monoclinic GaAuHgTe2I2 (P21) by ML-r2SCAN+rVV10 -> formation enthalpy -0.29 eV/atom